At the ML-r2SCAN level, a single Y ↔ Se site swap in orthorhombic Y7Rh2Se2 [Imm2, No. 44] (charge: 0) shows a formation energy of a pair of neighbouring anti-site defects of 3.26 eV.
According to ML-r2SCAN, a single N ↔ C site swap in orthorhombic hafnium carbodiimide (Hf(CN2)2) [Pbcn, No. 60] (charge: 0) has a formation energy of a pair of neighbouring anti-site defects of 2.45 eV.
At the ML-r2SCAN level, a single Cd ↔ Ba site swap in monoclinic BaCd5O6 [C2/m, No. 12] (charge: 0) shows a formation energy of a pair of neighbouring anti-site defects of -0.12 eV.
At the ML-r2SCAN level, F and Se on each other's sites in InSeF [Fddd] (charge: 0) shows a formation energy of a pair of neighbouring anti-site defects of 1.53 eV.